Neural-network predictions for real and hypothetical materials

Task: estimate the ML-r2SCAN+rVV10 result for Pm-3m TbZn(110) on Pnma MoO3(100) (remark: this method failed a lab check).
Answer: W_sep 3.70 J/m²

Q: What does ML-r2SCAN+rVV10 give for I4₁/a BaWO₄(101) grown on P4₂/mnm Ti₂N(110) (remark: this method failed a lab check)?
A: The W_sep is 2.02 J/m².

Task: estimate the ML-r2SCAN+rVV10 result for Pmc2₁ ScAlN₂(110) [wurtzite (10-10)] grown on Fd-3m YNi₂(100) (remark: this method failed a lab check).
Answer: W_sep 2.75 J/m²

Q: What does ML-r2SCAN+rVV10 give for Pmmn Cu₃Al(001) grown on Pm-3m PaIr₃(111), fit 2 (remark: this method failed a lab check)?
A: The W_sep is 3.77 J/m².

Q: What does ML-r2SCAN+rVV10 give for Fm-3m Cs₂PtCl₆(111) grown on P6/mmm YGa₂(11-20) (remark: this method failed a lab check)?
A: The W_sep is 0.94 J/m².

Task: estimate the ML-r2SCAN+rVV10 result for Cmc21 WP2(010) on C2/c Lu2SiO5(10-1) (remark: this method failed a lab check).
Answer: W_sep 0.78 J/m²

Q: What does ML-r2SCAN+rVV10 give for Fd-3m C(100) grown on F-43m CdS(110) (remark: this method failed a lab check)?
A: The W_sep is 1.62 J/m².

Q: What does ML-r2SCAN+rVV10 give for Fddd Ag₂SO₄(001) grown on R-3c CaCO₃(10-14) (remark: this method failed a lab check)?
A: The W_sep is 0.88 J/m².

Q: What does ML-r2SCAN+rVV10 give for Fm-3m Pt(100) grown on Fm-3m CaF₂(110) (remark: this method failed a lab check)?
A: The W_sep is 0.65 J/m².

Task: estimate the ML-r2SCAN+rVV10 result for Pnma Ir₃Si₄(100) grown on R-3m AgScO₂(01-12) (remark: this method failed a lab check).
Answer: W_sep 2.23 J/m²

Q: What does ML-r2SCAN+rVV10 give for I-4 InPS₄(100) grown on I4mm Pb₂ZrTiO₆(100) [perovskite (110)] (remark: this method failed a lab check)?
A: The W_sep is 0.67 J/m².

Task: estimate the ML-r2SCAN+rVV10 result for Fm-3m Ac(110) on Ima2 Sr2In2O5(100) (remark: this method failed a lab check).
Answer: W_sep 3.75 J/m²